Estimated by a model fitted to DFT

## hafnium(IV) oxide [Pca2$_1$], Be on the Hf site adjacent to P on the Hf site
ML-hybrid DFT (HSE06) results
binding energy of the complex for $\mathrm{Be_{Hf}}$ (q = +1) + $\mathrm{P_{Hf}}$ (q = +1) → ($\mathrm{Be_{Hf}}$-$\mathrm{P_{Hf}}$) (q = +2) (positive if bound): 0.96 eV

## hexagonal gallium mononitride, C on the Ga site adjacent to Na at an interstitial site
ML-predicted hybrid DFT (HSE06) results
binding energy of the complex for E$_F$ at the VBM (positive if bound): 0.08 eV

## α-aluminum(III) oxide [R-3c], Li on the Al site adjacent to P on the O site
ML-hybrid DFT (HSE06) results
binding energy of the complex for $\mathrm{Li_{Al}}$ (q = +1) + $\mathrm{P_{O}}$ (q = +3) → ($\mathrm{Li_{Al}}$-$\mathrm{P_{O}}$) (q = +4) (positive if bound): 5.81 eV

## α-quartz SiO2 [P3221], Mg on Si's site next to interstitial Na
surrogate hybrid DFT (HSE06) results
binding energy of the complex for $\mathrm{Mg_{Si}}$ (q = -1) + $\mathrm{Na_{i}}$ (q = +1) → ($\mathrm{Mg_{Si}}$-$\mathrm{Na_{i}}$) (q = 0) (positive if bound): 1.67 eV

## 4H-carborundum, Ag on the C site adjacent to antisite C on the Si sublattice
estimated hybrid DFT (HSE06) results
binding energy of the complex for $\mathrm{Ag_{C}}$ (q = 0) + $\mathrm{C_{Si}}$ (q = 0) → ($\mathrm{Ag_{C}}$-$\mathrm{C_{Si}}$) (q = 0) (positive if bound): 2.35 eV

## wurtzite AlN [P63mc], Mn on Al's site next to interstitial Li
ML-estimated hybrid DFT (HSE06) results
binding energy of the complex for neutral pair from neutral constituents (positive if bound): 4.21 eV

## indium gallium zinc oxide [P2/m], Mg on the Zn site adjacent to Sc on the In site, an ordered alloy
surrogate hybrid DFT (HSE06) results
binding energy of the complex for E$_F$ at the VBM (positive if bound): 0.02 eV

## molybdenite (moly disulfide) [P6$_3$/mmc], Lu on the Mo site adjacent to Ta on the Mo site
ML-predicted hybrid DFT (HSE06) results
binding energy of the complex for $\mathrm{Lu_{Mo}}$ (q = -1) + $\mathrm{Ta_{Mo}}$ (q = -1) + h⁺ → ($\mathrm{Lu_{Mo}}$-$\mathrm{Ta_{Mo}}$) (q = -1) (positive if bound): -0.12 eV

## c-elemental silicon, substitutional Pt adjacent to Fe at an interstitial site
ML-hybrid DFT (HSE06) results
binding energy of the complex for $\mathrm{Pt_{Si}}$ (q = 0) + $\mathrm{Fe_{i}}$ (q = 0) → ($\mathrm{Pt_{Si}}$-$\mathrm{Fe_{i}}$) (q = 0) (positive if bound): 0.99 eV

## magnesium monoxide [Fm-3m], F on the O site adjacent to Be at an interstitial site
ML-predicted hybrid DFT (HSE06) results
binding energy of the complex for $\mathrm{F_{O}}$ (q = +1) + $\mathrm{Be_{i}}$ (q = +2) → ($\mathrm{F_{O}}$-$\mathrm{Be_{i}}$) (q = +3) (positive if bound): -0.94 eV

## cubic diamond (carbon), substitutional Fe adjacent to substitutional Sn
ML-predicted hybrid DFT (HSE06) results
binding energy of the complex for neutral pair from neutral constituents (positive if bound): 0.04 eV

## monoclinic zirconium(IV) oxide, Si on the Zr site adjacent to W on the Zr site
ML-estimated hybrid DFT (HSE06) results
binding energy of the complex for $\mathrm{Si_{Zr}}$ (q = 0) + $\mathrm{W_{Zr}}$ (q = 0) → ($\mathrm{Si_{Zr}}$-$\mathrm{W_{Zr}}$) (q = 0) (positive if bound): 0.13 eV